Surrogate-model predictions

* R-3m PtCoO2(01-12) on Fm-3m CaTe(100): estimated r²SCAN+rVV10 (remark: this method failed a lab check: work of separation) work of separation W_sep 1.09 J/m2
* tetragonal Ta2Ni (110) on monoclinic YTaO4 (010): estimated r²SCAN+rVV10 (remark: this method failed a lab check: work of separation) work of separation W_sep 2.17 J/m2
* orthorhombic IrGe (011) on fcc Al (100): estimated r²SCAN+rVV10 work of separation W_sep 2.51 J/m2
* L12 ScRh3 (110) on α-SrTa2O6 (100): estimated r²SCAN+rVV10 (remark: this method failed a lab check: work of separation) work of separation W_sep 1.81 J/m2
* hexagonal PtSn (10-10) on orthorhombic SrNbO3 (100): estimated r²SCAN+rVV10 work of separation W_sep 1.64 J/m2
* orthorhombic IrGe (011) on orthorhombic CrB (010): estimated r²SCAN+rVV10 work of separation W_sep 3.58 J/m2
* A15 Nb3Au (100) on rhombohedral Sb (0001): estimated r²SCAN+rVV10 work of separation W_sep 2.21 J/m2
* P-3m1 MgI2(0001) on R-3m KLaO2(10-14): estimated r²SCAN+rVV10 work of separation W_sep 0.26 J/m2
* rock-salt NdSb (100) on orthorhombic Y4C5 (010): estimated r²SCAN+rVV10 work of separation W_sep 1.44 J/m2
* tetragonal V3B2 (110) on orthorhombic CaB2O4 (001): estimated r²SCAN+rVV10 (remark: this method failed a lab check: work of separation) work of separation W_sep 1.38 J/m2
* C15 YRh2 (100) on hexagonal Mo2GaC (0001): estimated r²SCAN+rVV10 work of separation W_sep 4.23 J/m2
* MoO2 (100)–Ca (111) interface: estimated r²SCAN+rVV10 (remark: this method has passed no lab check, and failed one on pairs that react) work of separation W_sep 2.55 J/m2